ML-HSE06 + SOC gives the SiSn (Sn content 9.375%)/Si<sub>0.84375</sub>Ge<sub>0.125</sub>Sn<sub>0.03125</sub> interface grown on GaAs(110) (remark: this method failed a lab check) a valence band offset of Si<sub>0.90625</sub>Sn<sub>0.09375</sub> with respect to Si<sub>0.84375</sub>Ge<sub>0.125</sub>Sn<sub>0.03125</sub> of 0.02 eV. ML-HSE06 + SOC predicts that the InGaAs (In content 50%)/InAlP (In content 93.75%) interface grown on In<sub>0.125</sub>Al<sub>0.875</sub>As(001) (remark: this method failed a lab check) has a valence band offset of In<sub>0.5</sub>Ga<sub>0.5</sub>As with respect to In<sub>0.9375</sub>Al<sub>0.0625</sub>P of 0.51 eV. ML-HSE06 + SOC gives InAs/InAs0.375P0.625 on CdS(001) (remark: this method failed a lab check) a valence band offset of InAs with respect to InAs<sub>0.375</sub>P<sub>0.625</sub> of 0.34 eV. ML-HSE06 + SOC predicts that the InAlN (In content 18.75%)/In<sub>0.1875</sub>Al<sub>0.3125</sub>Ga<sub>0.5</sub>N interface grown on ZnO(0001) (remark: this method failed a lab check) has a valence band offset of In<sub>0.1875</sub>Al<sub>0.8125</sub>N with respect to In<sub>0.1875</sub>Al<sub>0.3125</sub>Ga<sub>0.5</sub>N of -0.27 eV. ML-HSE06 + SOC predicts that the AlGaSb (Al content 87.5%)/InGaAs (In content 62.5%) interface grown on InP(110) (remark: this method failed a lab check) has a valence band offset of Al<sub>0.875</sub>Ga<sub>0.125</sub>Sb with respect to In<sub>0.625</sub>Ga<sub>0.375</sub>As of 0.52 eV. ML-HSE06 + SOC gives the CdMgS (Cd content 12.5%)/In<sub>0.625</sub>Ga<sub>0.375</sub>As<sub>0.625</sub>Sb<sub>0.375</sub> interface grown on Si<sub>0.59</sub>Ge<sub>0.41</sub>(001) (remark: this method failed a lab check) a valence band offset of Cd<sub>0.125</sub>Mg<sub>0.875</sub>S with respect to In<sub>0.625</sub>Ga<sub>0.375</sub>As<sub>0.625</sub>Sb<sub>0.375</sub> of -2.49 eV. ML-HSE06 + SOC predicts that the MgS/Si interface grown on Ge(001) (remark: this method failed a lab check) has a valence band offset of MgS with respect to Si of -2.16 eV. ML-HSE06 + SOC predicts that Si0.25Ge0.75/Si0.4375Ge0.4375Sn0.125 on Si0.25Ge0.75(001) (remark: this method failed a lab check) has a valence band offset of Si<sub>0.25</sub>Ge<sub>0.75</sub> with respect to Si<sub>0.4375</sub>Ge<sub>0.4375</sub>Sn<sub>0.125</sub> of -0.09 eV. ML-HSE06 + SOC gives the Al<sub>0.8125</sub>Ga<sub>0.1875</sub>As<sub>0.6875</sub>P<sub>0.3125</sub>/Al<sub>0.625</sub>Ga<sub>0.375</sub>As<sub>0.625</sub>Sb<sub>0.375</sub> interface grown on GaAs(001) (remark: this method failed a lab check) a valence band offset of Al<sub>0.8125</sub>Ga<sub>0.1875</sub>As<sub>0.6875</sub>P<sub>0.3125</sub> with respect to Al<sub>0.625</sub>Ga<sub>0.375</sub>As<sub>0.625</sub>Sb<sub>0.375</sub> of -0.88 eV. ML-HSE06 + SOC predicts that the Hg<sub>0.6875</sub>Mg<sub>0.3125</sub>Se<sub>0.1875</sub>Te<sub>0.8125</sub>/HgCdTe (Hg content 68.75%) interface grown on Zn<sub>0.0625</sub>Mg<sub>0.9375</sub>Te(001) (remark: this method failed a lab check) has a valence band offset of Hg<sub>0.6875</sub>Mg<sub>0.3125</sub>Se<sub>0.1875</sub>Te<sub>0.8125</sub> with respect to Hg<sub>0.6875</sub>Cd<sub>0.3125</sub>Te of -0.26 eV. ML-HSE06 + SOC gives In0.4375Ga0.5625Sb/In0.4375Al0.5625As on InSb(110) (remark: this method failed a lab check) a valence band offset of In<sub>0.4375</sub>Ga<sub>0.5625</sub>Sb with respect to In<sub>0.4375</sub>Al<sub>0.5625</sub>As of 0.43 eV. ML-HSE06 + SOC predicts that the CdMgTe (Cd content 37.5%)/Hg<sub>0.25</sub>Zn<sub>0.25</sub>Cd<sub>0.5</sub>Te interface grown on In<sub>0.5</sub>Al<sub>0.5</sub>Sb(110) (remark: this method failed a lab check) has a valence band offset of Cd<sub>0.375</sub>Mg<sub>0.625</sub>Te with respect to Hg<sub>0.25</sub>Zn<sub>0.25</sub>Cd<sub>0.5</sub>Te of -0.57 eV. ML-HSE06 + SOC predicts that the GaAsP (P content 62.5%)/AlAsP (P content 18.75%) interface grown on Al<sub>0.1875</sub>Ga<sub>0.8125</sub>P(001) (remark: this method failed a lab check) has a valence band offset of GaAs<sub>0.375</sub>P<sub>0.625</sub> with respect to AlAs<sub>0.8125</sub>P<sub>0.1875</sub> of 0.31 eV. ML-HSE06 + SOC gives the InAlAs (In content 62.5%)/In<sub>0.6875</sub>Al<sub>0.3125</sub>As<sub>0.1875</sub>P<sub>0.8125</sub> interface grown on InP(001) (remark: this method failed a lab check) a valence band offset of In<sub>0.625</sub>Al<sub>0.375</sub>As with respect to In<sub>0.6875</sub>Al<sub>0.3125</sub>As<sub>0.1875</sub>P<sub>0.8125</sub> of 0.27 eV. ML-HSE06 + SOC predicts that the InAlAs (In content 75%)/In<sub>0.5625</sub>Ga<sub>0.4375</sub>P<sub>0.5625</sub>Sb<sub>0.4375</sub> interface grown on In<sub>0.6875</sub>Ga<sub>0.3125</sub>As(001) (remark: this method failed a lab check) has a valence band offset of In<sub>0.75</sub>Al<sub>0.25</sub>As with respect to In<sub>0.5625</sub>Ga<sub>0.4375</sub>P<sub>0.5625</sub>Sb<sub>0.4375</sub> of -0.34 eV. ML-HSE06 + SOC gives the GaAsSb (Sb content 93.75%)/In<sub>0.75</sub>Al<sub>0.25</sub>As<sub>0.75</sub>Sb<sub>0.25</sub> interface grown on InP(001) (remark: this method failed a lab check) a valence band offset of GaAs<sub>0.0625</sub>Sb<sub>0.9375</sub> with respect to In<sub>0.75</sub>Al<sub>0.25</sub>As<sub>0.75</sub>Sb<sub>0.25</sub> of 0.51 eV.